Values estimated by a neural network for known or invented materials (not simulated directly)

crystal & symmetry & theory & result \\
\hline
ordered Ba$_{1.75}$Sr$_{0.25}$AmIO$_6$ & P$\bar{1}$ & ML-r²SCAN & valence-band hole effective mass 7.9 m_0 \\
Na6GeO5 & I4mm & ML-r²SCAN & valence-band hole effective mass 7.2 m_0 \\
indium tantalum nitride (InTa$_3$N$_6$) & P31c & ML-HSE06 with spin-orbit coupling where it matters, averaged at 300 K, over all directions & avg. m$_h$* at the HSE06 level 1.25 m_0 \\
ordered Hf$_{0.5}$Zr$_{0.5}$Cl$_4$ & I$\bar{4}$m2 & ML-r2SCAN+rVV10 & valence-band hole effective mass 2.84 m_0 \\
strontium aluminum oxide (Sr$_2$Al$_2$O$_5$) & C2/m & ML-r²SCAN & valence-band hole effective mass 2.07 m_0 \\
NiYb$_2$Ge$_4$O$_{12}$ & P$\bar{1}$ & ML-r²SCAN & valence-band hole effective mass 11.3 m_0 \\
B$_8$O & C2/m & ML-r²SCAN & valence-band hole effective mass 0.61 m_0 \\
Hf2Th4Mg3Zn3N12 & C2/m & ML-r²SCAN & valence-band hole effective mass 0.93 m_0 \\
silver calcium fluoride (Ag$_2$CaF$_4$) & I4/mmm & ML-r²SCAN & valence-band hole effective mass 5.4 m_0 \\
orthorhombic perovskite RhGdO$_3$ & - & ML-r²SCAN & valence-band hole effective mass 2.37 m_0 \\
Si11H10Cl4N2Pd & P-1 & ML-r2SCAN+rVV10 & valence-band hole effective mass 2.78 m_0 \\
CaCrO$_5$P & C2/c & ML-r2SCAN+U & valence-band hole effective mass 4.0 m_0 \\
Fr2KAl3F12 & R-3m & ML-r²SCAN & valence-band hole effective mass 17.6 m_0 \\
HgMnGe2O6 & R-3 & ML-r2SCAN+U & valence-band hole effective mass 5.2 m_0 \\
Cu2S4O6·2H2O & C2 & ML-r²SCAN & valence-band hole effective mass 4.3 m_0 \\
BaMg3O8 & P21/m & ML-r2SCAN+U & valence-band hole effective mass 3.23 m_0 \\
Ca$_6$AsP$_2$At$_3$ & C2/m & ML-r2SCAN+rVV10 & valence-band hole effective mass 1.61 m_0 \\
VCr$_3$AlLiO$_8$ & R3m & ML-r²SCAN & valence-band hole effective mass 10.6 m_0 \\
strontium calcium tantalum oxide (Sr$_3$CaTa$_2$O$_9$) & P$\bar{3}$m1 & ML-r2SCAN+U & valence-band hole effective mass 2.30 m_0 \\
As$_6$S$_7$ & P2$_1$/m & ML-HSE06 with spin-orbit coupling where it matters, averaged at 300 K, over all directions & avg. m$_h$* at the HSE06 level 1.67 m_0 \\
samarium aluminum oxide (SmAlO$_4$) & P2$_1$3 & ML-r2SCAN+U & valence-band hole effective mass 4.3 m_0 \\
Rb$_3$AgP$_2$O$_8$ & P$\bar{1}$ & ML-r²SCAN & valence-band hole effective mass 8.0 m_0 \\
K$_2$VO$_6$P & Pna2$_1$ & ML-r²SCAN & valence-band hole effective mass 24.5 m_0 \\
CoAgPO$_4$ & P$\bar{1}$ & ML-r2SCAN+U & valence-band hole effective mass 4.9 m_0 \\
Na3Li4TlFe2Br16 & C2/m & ML-r2SCAN+U+rVV10 & valence-band hole effective mass 3.23 m_0 \\
platinum iridium sulfide (Pt$_{31}$IrS$_{32}$) & Immm & ML-r²SCAN & valence-band hole effective mass 1.36 m_0 \\
Nd$_2$Ge$_2$O$_7$ & C2/m & an ML model of a calculation of effective masses (r2SCAN on HSE06's structure, without spin-orbit coupling) & average hole effective mass 3.3 m_0 \\
BaSb3H3Cl20 & P-1 & ML-r2SCAN+rVV10 & valence-band hole effective mass 9.9 m_0 \\
C$_2$H$_2$N$_8$O$_3$Sr & C2/c & ML-r2SCAN+rVV10 & valence-band hole effective mass 8.5 m_0 \\
potassium zirconium aluminum bromide (KZrAl$_2$Br$_9$) & P2$_1$/c & ML-r2SCAN+rVV10 & valence-band hole effective mass 14.5 m_0 \\
Sr2CaBI3N4 & P-1 & ML-r²SCAN & valence-band hole effective mass 3.20 m_0 \\
CuTeF6·4H2O & P21/c & ML-r2SCAN+rVV10 & valence-band hole effective mass 22.0 m_0 \\